Values estimated by a neural network for real and hypothetical materials (not first-principles results)

ML-r2SCAN meta-GGA gives Ba5CuIn4 (space group Im-3m, cubic) a reflectivity at the bottom of the spectral dip of 53.0 %. ML-r2SCAN meta-GGA predicts that OCo13 (space group Fm-3c, cubic) has a reflectivity at the bottom of the spectral dip of 54.6 %. ML-r2SCAN+rVV10 gives DyYSb (space group P4/nmm, tetragonal) a reflectivity at the bottom of the spectral dip of 34.8 %. ML-r2SCAN meta-GGA predicts that MgRhN (space group P4_2/mmc, tetragonal) has a reflectivity at the bottom of the spectral dip of 41.7 %. ML-r2SCAN meta-GGA gives TiNiCuAg (space group P6_3/mmc, hexagonal) a reflectivity at the bottom of the spectral dip of 50.9 %. ML-r2SCAN meta-GGA gives BaPdAl4Ge2 (space group P2_1/c, monoclinic) a reflectivity at the bottom of the spectral dip of 47.0 %. ML-r2SCAN meta-GGA gives Ti10Fe2Ni3Au5 (space group Pnnn, orthorhombic) a reflectivity at the bottom of the spectral dip of 47.6 %. ML-r2SCAN meta-GGA predicts that AcNiAg2SnAu9 (space group F-43m, cubic) has a reflectivity at the bottom of the spectral dip of 51.6 %. ML-r2SCAN meta-GGA predicts that SmCuTl (space group P6_3/mmc, hexagonal) has a reflectivity at the bottom of the spectral dip of 37.4 %. ML-r2SCAN meta-GGA predicts that Sb7Rh2Se2 (space group Imm2, orthorhombic) has a reflectivity at the bottom of the spectral dip of 49.8 %. ML-r2SCAN+rVV10 gives SrSnBi2 (space group I4/mmm, tetragonal) a reflectivity at the bottom of the spectral dip of 61.8 %. ML-r2SCAN meta-GGA predicts that SrAg6Te2 (space group P4/mmm, tetragonal) has a reflectivity at the bottom of the spectral dip of 35.1 %. ML-r2SCAN meta-GGA gives Bi4P12PdRu3 (space group P4/mmm, tetragonal) a reflectivity at the bottom of the spectral dip of 45.4 %. ML-r2SCAN meta-GGA gives Ba3Al2Ge4 (space group C2/m) a reflectivity at the bottom of the spectral dip of 40.7 %. ML-r2SCAN meta-GGA gives Rh6AuIn5 (space group Cmmm, orthorhombic) a reflectivity at the bottom of the spectral dip of 46.3 %. ML-r2SCAN+rVV10 predicts that ZrNTe (space group C2/m) has a reflectivity at the bottom of the spectral dip of 25.6 %. ML-r2SCAN meta-GGA predicts that Ba2AgPd (space group P2_1/m, monoclinic) has a reflectivity at the bottom of the spectral dip of 38.4 %. ML-r2SCAN meta-GGA gives LaYRhIr (space group F-43m, cubic) a reflectivity at the bottom of the spectral dip of 41.7 %. ML-r2SCAN meta-GGA predicts that Zr4TiRh5 (space group P4/mmm, tetragonal) has a reflectivity at the bottom of the spectral dip of 40.1 %. ML-r2SCAN meta-GGA gives Li5ZnGa6 (space group Immm) a reflectivity at the bottom of the spectral dip of 65.7 %. ML-r2SCAN meta-GGA gives Ca3Y2Zn6Ge9Ir3 (space group Cmcm, orthorhombic) a reflectivity at the bottom of the spectral dip of 46.8 %. ML-r2SCAN meta-GGA predicts that MgMoNi6 (space group P4/mmm) has a reflectivity at the bottom of the spectral dip of 64.3 %. ML-r2SCAN meta-GGA predicts that ErMn6Ge6 (space group P6/mmm, hexagonal) has a reflectivity at the bottom of the spectral dip of 46.2 %. ML-r2SCAN meta-GGA predicts that V2AgZn3 (space group P4/mmm) has a reflectivity at the bottom of the spectral dip of 54.6 %. ML-r2SCAN meta-GGA predicts that Y2GaPd2 (space group Immm, orthorhombic) has a reflectivity at the bottom of the spectral dip of 33.9 %. ML-r2SCAN meta-GGA gives Sc2Pt4InGa (space group P-3m1, trigonal) a reflectivity at the bottom of the spectral dip of 41.1 %. ML-r2SCAN meta-GGA gives Zr2Mn3Si (space group P6_3/mmc, hexagonal) a reflectivity at the bottom of the spectral dip of 48.5 %. ML-r2SCAN meta-GGA gives Hf3Ru3WP2 (space group Amm2, orthorhombic) a reflectivity at the bottom of the spectral dip of 50.1 %. ML-r2SCAN meta-GGA gives Lu4Ti3Ga5Ir3 (space group Pbcm, orthorhombic) a reflectivity at the bottom of the spectral dip of 46.9 %. ML-r2SCAN meta-GGA gives DySi8P4Ir4 (space group P2/m, monoclinic) a reflectivity at the bottom of the spectral dip of 36.9 %. ML-r2SCAN meta-GGA gives Hf2AgC4Al3 (space group P-4m2) a reflectivity at the bottom of the spectral dip of 28.4 %. ML-r2SCAN meta-GGA predicts that Fe6Sn6Te3P5 (space group P-3m1, trigonal) has a reflectivity at the bottom of the spectral dip of 49.9 %.